Estimates for ideal, clean interfaces

P6/mmm LaCu2(0001) on R-3m RbSmS2(10-11) | estimated r²SCAN+rVV10 (remark: this method failed a lab check: work of separation) | work of separation (WoS): 1.3 J/m2
cubic Xe(100) covered by orthorhombic LaOS(110) | estimated r²SCAN+rVV10 | work of separation (WoS): 0.2 J/m2
orthorhombic CaH2(001) covered by cubic TiNiSn(100) | estimated r²SCAN+rVV10 | work of separation (WoS): 1.7 J/m2
P4/mbm Hf3Si2(100) on Fm-3m CoSi2(110) | estimated r²SCAN+rVV10 | work of separation (WoS): 3.9 J/m2
K2NiF4-type Ba2ZrS4(001) covered by cubic HfO2(110) | estimated r²SCAN+rVV10 | work of separation (WoS): 0.7 J/m2
P63/mcm Ti5Si3(0001) on Fd-3m Bi2Ru2O7(111) | estimated r²SCAN+rVV10 | work of separation (WoS): 4.5 J/m2
Cmcm HfTe5(021) on P-4m2 HgCdTe2(100) [zincblende (110)] | estimated r²SCAN+rVV10 (remark: this method failed a lab check: work of separation) | work of separation (WoS): 0.2 J/m2
α-GaF3(10-14) covered by zircon-type CaCrO4(101) | estimated r²SCAN+rVV10 | work of separation (WoS): 1 J/m2